## silver (001) deposited on YB-terminated yttrium diboride (11−21)
ML-r2SCAN+rVV10 results
remark: this method failed a lab check
ideal work of separation: 2.17 J/m²